Estimates from a network trained on simulations for real and hypothetical materials (not simulated directly).

According to ML-RPBE, a (0 0 1) slab of monoclinic Mg-Al-Cu compound MgAl10Cu7 [C2/m, monoclinic] has an adsorption energy of atomic hydrogen at the GGA-RPBE level of -0.1 eV.
At the ML-RPBE level, a (1 0 2) slab of orthorhombic Ir-Cu compound Ir2Cu [Pnma, orthorhombic] shows a ΔE_ads(OH) at the RPBE level of 0.2 eV.
According to ML-BEEF-vdW, on RPBE's structures, a (1 1 0) slab of tetragonal V-W-Re compound V3WRe [I4mm, tetragonal] has a BEEF-vdW-computed energy of adsorption for CH3 of -0.1 eV.
According to an ML model of the study of adsorption in HSE06 (starting from r2SCAN+rVV10's structures), a (0 2 1) slab of orthorhombic aluminum iridium niobium oxide AlIrNb2O8 [Cmm2, orthorhombic] has a DFT-HSE06 adsorption energy of atomic oxygen of 1.5 eV.
According to ML-RPBE, a (1 1 1) slab of cubic Ir-Ni compound IrNi [Pm-3m, cubic] has an adsorption energy of atomic hydrogen at the GGA-RPBE level of -0.4 eV.
According to ML-RPBE, the (110) surface of Y2Rh6P [Fm-3m] has an adsorption energy of atomic chlorine at the GGA-RPBE level of -1.9 eV.
At the ML-RPBE level, the (221) surface of Li2AcIr9 [P4/mbm] shows an adsorption energy of atomic nitrogen at the GGA-RPBE level of -0.9 eV.
At the ML-RPBE level, a (10-110) slab of rhombohedral Zr-Zn-In-Ag compound Zr2Zn2In5Ag2 [R-3m, rhombohedral] shows an adsorption energy of atomic hydrogen at the GGA-RPBE level of -0.2 eV.
According to ML-RPBE, the (110) surface of SrZr8Ta14Te3Pd [I4mm] has a ΔE_ads(CO) at the RPBE level of -2.7 eV.
At the ML-RPBE level, a (1 1 0) slab of monoclinic CrPTe3 [C2/m, monoclinic] shows an adsorption energy of atomic carbon at the GGA-RPBE level of 3.8 eV.
According to ML-RPBE, a (3 1 -1) slab of monoclinic hafnium niobium nitride Hf2Nb2N3 [C2/m, monoclinic] has an adsorption energy of atomic hydrogen at the GGA-RPBE level of -0.6 eV.
According to an ML model of the study of adsorption in HSE06+D4 (starting from r2SCAN+rVV10's structures), a (1 1 1) slab of monoclinic magnesium manganese chromium sulfide MgMnCrS4 [C2/c, monoclinic] has a ΔE_ads(CO) at the HSE06-D4 level of -0.8 eV.
At the ML model of the study of adsorption in HSE06+D4 (starting from r2SCAN+rVV10's structures) level, a (0001) slab of trigonal potassium bismuth scandium sulfide K3Bi2ScS6 [P-3m1, trigonal] shows a ΔE_ads(CO) at the HSE06-D4 level of -0.4 eV.
According to ML-r2SCAN meta-GGA, the (131) surface of Ru2Mn [Cmcm] has a r²SCAN ΔE_ads(H) of -0.7 eV.
According to ML-RPBE, a (1 0 0) slab of orthorhombic Dy-Fe-Tl compound Dy6Fe2Tl [Immm, orthorhombic] has a ΔE_ads(CH3) at the RPBE level of 0.0 eV.
According to an ML model of the study of adsorption in HSE06+D4 (starting from r2SCAN's structures), a (2 0 -1) slab of monoclinic zirconium calcium boride Zr3Ca2B4 [C2/m, monoclinic] has an energy change on nitrogen adsorption using the HSE06 hybrid functional with Grimme's D4 dispersion of -2.5 eV.
At the ML-RPBE level, a (0 1 0) slab of monoclinic Ge(CO3)2 [P21/c, monoclinic] shows a ΔE_ads(OH) at the RPBE level of 1.8 eV.
According to an ML model of the study of adsorption in HSE06+D4 (starting from r2SCAN+rVV10's structures), a (10-10) slab of hexagonal titanium magnesium nitride Ti2MgN [P63/mmc, hexagonal] has an energy change on sulfur adsorption using the HSE06 hybrid functional with Grimme's D4 dispersion of -3.3 eV.
At the ML-RPBE level, a (0 0 1) slab of tetragonal CeMo2Si2C [P4/mmm, tetragonal] shows an adsorption energy of atomic oxygen at the GGA-RPBE level of -1.7 eV.
According to ML-RPBE, a (1 1 0) slab of cubic Hf-V-Tc compound HfVTc2 [Fm-3m, cubic] has a ΔE_ads(OH) at the RPBE level of -1.4 eV.
According to an ML model of the study of adsorption in HSE06+D4 (starting from r2SCAN's structures), the (001) surface of Ag6P2H5Pd6 [P4322] has an energy change on hydrogen adsorption using the HSE06 hybrid functional with Grimme's D4 dispersion of -0.2 eV.
At the ML-RPBE level, a (11-22) slab of hexagonal indium antimonide InSb [P63/mmc, hexagonal] shows a ΔE_ads(OH) at the RPBE level of 0.2 eV.
According to ML-RPBE, a (11-20) slab of rhombohedral lanthanum iron silicide LaFe2Si [R3m, rhombohedral] has an adsorption energy of atomic hydrogen at the GGA-RPBE level of -0.7 eV.
At the ML-RPBE level, a (10-17) slab of rhombohedral magnesium titanium boride Mg2TiB4 [R-3m, rhombohedral] shows an adsorption energy of atomic nitrogen at the GGA-RPBE level of -1.4 eV.
At the ML model of the study of adsorption in HSE06 (starting from r2SCAN+rVV10's structures) level, a (1 1 0) slab of chalcopyrite BeGeAs2 shows a DFT-HSE06 adsorption energy of atomic oxygen of 0.2 eV.
At the ML-r2SCAN meta-GGA level, a (1 0 2) slab of tetragonal magnesium zinc indium oxide MgZn2InO4 [I-42m, tetragonal] shows a r²SCAN ΔE_ads(H) of -0.4 eV.
At the ML-r2SCAN meta-GGA level, a (1 1 1) slab of cubic Sc-Rh-In compound Sc4RhIn [F-43m, cubic] shows a ΔE_ads(OOH) at the r²SCAN level of 1.1 eV.
According to an ML model of the study of adsorption in HSE06+D4 (starting from r2SCAN's structures), a (10-14) slab of rhombohedral aluminum zirconium carbide AlZrC2 [R-3m, rhombohedral] has a ΔE_ads(CO) at the HSE06-D4 level of -1.9 eV.
According to an ML model of the study of adsorption in HSE06 (starting from r2SCAN's structures), a (3 2 1) slab of tetragonal zirconium cobalt antimonide Zr5CoSb2 [I4/mcm, tetragonal] has a DFT-HSE06 adsorption energy of atomic hydrogen of -1.3 eV.
According to an ML model of the study of adsorption in HSE06 (starting from r2SCAN's structures), a (1 0 1) slab of monoclinic BaLaScZrO6 [P21, monoclinic] has a DFT-HSE06 adsorption energy of atomic hydrogen of 0.6 eV.
According to an ML model of the study of adsorption in HSE06 (starting from r2SCAN's structures), a (1 3 0) slab of orthorhombic Sc2GeP [Cmcm, orthorhombic] has a DFT-HSE06 adsorption energy of atomic oxygen of -1.1 eV.
At the ML-RPBE level, a (1 1 0) slab of tetragonal Pd-Ag-Au compound PdAg12Au3 [P4/mmm, tetragonal] shows an adsorption energy of atomic hydrogen at the GGA-RPBE level of 0.1 eV.